formula	symmetry	case	functional	remark	result
Ca2ZnSb2 (calcium zinc antimonide)	I-42d, No. 122	(110) face	ML-r2SCAN+rVV10	-	VBM depth below vacuum 3.79 eV
MgBe7Se8	Cm	interstitial Be	an ML model of the study of a defect (r2SCAN, against HSE06's band edges)	further charges may be stable	defect formation enthalpy at mid-gap EF under the growth conditions most favourable to the defect 2.58 eV
AsCuGa2S2	I-4m2, No. 119	-	ML-hybrid DFT (HSE06)	-	heat of formation -0.60 eV/atom
CaB2O4	C2/c	(40-1) surface, from the bulk band edges	ML-DFT (r2SCAN)	-	VBM depth below vacuum 7.01 eV
SrAg2P2 (strontium silver phosphide)	P4/nmm, No. 129	-	ML-DFT (r2SCAN)	-	heat of formation -0.45 eV/atom
intermetallic SrRuIn	Imma, No. 74	-	ML-DFT (r2SCAN)	-	modulus of rigidity (G) 36.5 GPa
Ba2LaGaTe5 (barium lanthanum gallium telluride)	Cmc21, No. 36	-	ML-DFT (r2SCAN)	-	direction-averaged phonon thermal conductivity of the isotopically pure crystal at room temperature from the Boltzmann transport equation with r2SCAN 1.05 W/(m K)
HfZr2As (hafnium zirconium arsenide)	Cmmm, No. 65	-	ML-DFT (r2SCAN)	-	average linear thermal expansion coefficient at room temperature 7.6 ppm/°C
CaMg2As2 (calcium magnesium arsenide)	P-3m1, No. 164	O-for-As substitution	ML-hybrid DFT (HSE06)	further charges may be stable	donor level (+/0) above Ev 1.55 eV
CsNpS2	P63/mmc	(11-20) surface	ML-r2SCAN+rVV10	-	VBM depth below vacuum 2.91 eV
Zn0.375Cd0.625S/Si heterojunction, pseudomorphic on Si0.25Ge0.75(001)	-	-	ML-HSE06 + spin-orbit coupling	this method failed a lab check	conduction band offset (Si relative to Zn0.375Cd0.625S) -0.17 eV
La2Ir2Ge (lanthanum iridium germanide)	C2/c, No. 15	-	ML-DFT (PBEsol)	-	electrical resistivity at 300 K 159 μΩ-cm
Fe3AgBi8Te15S5	Fm-3m	-	ML-DFT (r2SCAN)	-	heat of formation -0.19 eV/atom
intermetallic Mg4GaSn	P3, No. 143	-	ML-DFT (r2SCAN)	-	plasma frequency ωp 4.49 eV
TbZn(100)/NbB2(10-11)	-	-	ML-r2SCAN+rVV10	this method failed a lab check	work of separation 3.14 J m⁻²
PbZr15O32 (lead zirconium oxide)	P1, No. 1	-	ML-DFT (r2SCAN)	-	estimated energy gap 3.11 eV